Estimated by a model fitted to DFT

- cubic Au(100)/cubic YNiSb(110) junction: ML-estimated r²SCAN+rVV10 (remark: this method failed a lab check: work of separation) work of separation 2.31 J/m²
- tetragonal ZrH2(101)/cubic RbI(100) junction: ML-estimated r²SCAN+rVV10 (remark: this method failed a lab check: work of separation) work of separation 0.28 J/m²
- hexagonal Ni3N(10-11)/hexagonal YSi2(10-10) junction: ML-estimated r²SCAN+rVV10 work of separation 4.28 J/m²
- hexagonal Hf5Ge3(0001)/cubic ScPt(111) junction: ML-estimated r²SCAN+rVV10 work of separation 4.11 J/m²
- hexagonal Co(0001)/monoclinic NbSe3(001) junction: ML-estimated r²SCAN+rVV10 work of separation 1.84 J/m²
- Bi(0001)/PtCoO2(01−12) interface: ML-estimated r²SCAN+rVV10 (remark: this method has passed no lab check, and failed one on pairs that react) work of separation 0.88 J/m²
- tetragonal Y2BiO2(001)/orthorhombic TiP2S6(100) junction: ML-estimated r²SCAN+rVV10 (remark: this method failed a lab check: work of separation) work of separation 2.27 J/m²
- hexagonal TaSi2(10-10)/cubic K2Se(110) junction: ML-estimated r²SCAN+rVV10 (remark: this method failed a lab check: work of separation) work of separation 1.08 J/m²
- Im-3m Fe(110) on Pm-3n Nb3Au(100): ML-estimated r²SCAN+rVV10 work of separation 4.31 J/m²
- cubic YB6(110)/tetragonal V5Si3(110) junction: ML-estimated r²SCAN+rVV10 work of separation 4.26 J/m²
- cubic HfRu(110)/cubic Rb2PbCl6(110) junction: ML-estimated r²SCAN+rVV10 (remark: this method failed a lab check: work of separation) work of separation 2.22 J/m²
- cubic TiNiSn(110)/cubic Gd2Sn2O7(110) junction: ML-estimated r²SCAN+rVV10 work of separation 1.69 J/m²
- Sc(0001)/MoB(112) interface: ML-estimated r²SCAN+rVV10 (remark: this method has passed no lab check, and failed one on pairs that react) work of separation 4 J/m²
- P-3m1 ZrTe2(0001) on Pm-3m CoAl(110): ML-estimated r²SCAN+rVV10 work of separation 1.01 J/m²
- tetragonal MnPd(110)/hexagonal SrP(10-10) junction: ML-estimated r²SCAN+rVV10 (remark: this method failed a lab check: work of separation) work of separation 1.91 J/m²
- hexagonal TaGe2(10-11)/tetragonal Sr4P2O(101) junction: ML-estimated r²SCAN+rVV10 (remark: this method failed a lab check: work of separation) work of separation 1.65 J/m²
- P3221 SiO2(10-10) on Pnma SrCaSn(100): ML-estimated r²SCAN+rVV10 work of separation 2.55 J/m²
- P4/nmm LaSF(001) on I-42d CuInSe2(101): ML-estimated r²SCAN+rVV10 work of separation 0.36 J/m²
- Pnma IrGe(001) on Fm-3m MgSe(100): ML-estimated r²SCAN+rVV10 (remark: this method failed a lab check: work of separation) work of separation 0.67 J/m²
- P63/mmc V2GaC(10-10) on Fm-3m PbSe(100): ML-estimated r²SCAN+rVV10 (remark: this method failed a lab check: work of separation) work of separation 0.84 J/m²
- hexagonal AlB2(0001)/orthorhombic Ru5Si3(010) junction: ML-estimated r²SCAN+rVV10 work of separation 4.26 J/m²
- monoclinic SrBi2O4(100)/rhombohedral BaSnF6(01-12) junction: ML-estimated r²SCAN+rVV10 work of separation 0.27 J/m²
- monoclinic ZrS3(001)/tetragonal PbTiO3(100) junction: ML-estimated r²SCAN+rVV10 work of separation 0.4 J/m²
- orthorhombic Ru5Si3(010)/cubic NdPt2(110) junction: ML-estimated r²SCAN+rVV10 work of separation 4.01 J/m²
- Fm-3m TaN(100) on Pm-3m TmIn3(100): ML-estimated r²SCAN+rVV10 work of separation 2.27 J/m²
- tetragonal Cr5B3(101)/TaN(10-11) [P-62m] junction: ML-estimated r²SCAN+rVV10 work of separation 5.54 J/m²
- orthorhombic Ag3Sn(001)/tetragonal HfSiO4(110) junction: ML-estimated r²SCAN+rVV10 (remark: this method failed a lab check: work of separation) work of separation 0.45 J/m²
- La(001) on PbWO4(001) (scheelite structure): ML-estimated r²SCAN+rVV10 (remark: this method failed a lab check: a work of adhesion's change between two substrates) work of separation 1.63 J/m²
- Pm-3m Ti3InN(100) on P-3m1 BaMg2Sb2(0001): ML-estimated r²SCAN+rVV10 (remark: this method failed a lab check: work of separation) work of separation 1.72 J/m²
- orthorhombic BaTiO3(010)/triclinic Ca2V2O7(001) junction: ML-estimated r²SCAN+rVV10 work of separation 1.05 J/m²
- Ga(010)/Sc-terminated ScB2(11−21) interface: ML-estimated r²SCAN+rVV10 (remark: this method has passed no lab check, and failed one on pairs that react) work of separation 2.48 J/m²
- cubic PdAs2(110)/cubic GaSb(110) junction: ML-estimated r²SCAN+rVV10 (remark: this method failed a lab check: work of separation) work of separation 1.27 J/m²